This document contains no calculations or measurements, only machine-learned estimates of what each named method would give. Some random noise has been added.

For a system consisting of the Rh(001)/scheelite-type BaWO4(001) boundary decorated with B impurities at 1.1e15 cm⁻² (remark: not checked against measurements), the estimated r2SCAN interfacial work of separation (both surfaces relaxed, impurity retained by the one that binds it more strongly) is 0.6 J/m².
At the estimated HSE06 level, the neutral-pair binding energy (positive when the pair is more stable than its separate neutral parts) for SiGe containing an interstitial Ag atom and one O atom in an interstitial position as nearest neighbours is 0.64 eV.
Estimated HSE06 predicts the defect binding energy (pair and separate parts all uncharged, positive means bound) for cubic BN containing the Ni interstitial and Cd on the B sublattice as nearest neighbours to be 4.5 eV.
Note that the estimated r2SCAN dopant segregation energy (best interface site relative to the semiconductor interior, negative if the interface is preferred) for a single Sc interstitial at the Si(001) face beneath a layer of amorphous TaYO4 (remark: an idealized interface; a learned potential made the glass) is -2.6 eV.
Estimated HSE06 binding energy (energy released when two neutral defects form a neutral pair) for a pair of adjacent defects in SiGe, ordered as zinc blende (the real alloy is random) comprising the Cr_i defect and the Nb interstitial: 0.79 eV.
According to estimated HSE06, the complex binding energy (sum of the two neutral formation energies minus that of the neutral pair) for Au substituting for Ge next to Cd occupying one Si site in SiGe equals 1.4 eV.
When C occupying one O site paired with one Se atom in place of a host O atom at nearest-neighbour distance in HfZrO4 (Pc) is treated with estimated HSE06, the binding energy (drop in energy from two distant neutral defects to one neutral pair) is 1.05 eV.
As for Mo(110) on Co-ended CoSi(111) (FeSi structure) with a sheet density of 1.1e15 Cr atoms per cm² where the two meet (remark: not checked against measurements), the work of separation with estimated r2SCAN comes out at 4.1 J/m2.
Estimated r2SCAN | one Al atom in place of a host Si atom at the plane of contact between ZrW2 (relaxed from COD 1540828) and Si(111) (remark: an idealized interface) | segregation energy per atom (most stable interface position minus a position inside the semiconductor) | about -1.6 eV
For CoSi(001) (FeSi structure) covered first with 1.1e15 C atoms per square centimetre and then with Hf(0001) (remark: this method has passed no lab check, and failed one on pairs that react), the estimated r2SCAN+rVV10 relaxed adhesion energy (work per area to split the interface, minimized over which surface keeps the impurity) is about 2.0 J/m2.
Here the bulk-to-interface transfer energy (dopant energy at the best interface site minus that in the semiconductor) for C at an interstitial site at the buried interface of TiSi2 (C54)-covered SiGe(110) (remark: an idealized interface) is given by estimated r2SCAN as -2.7 eV.
In the case of the vacancy-dopant cluster B4V in Si (Fd-3m) after capturing Ta at an interstitial site, the interstitial detachment energy (cost of moving the added interstitial far from the cluster, all species neutral) from estimated HSE06 is 4.4 eV.
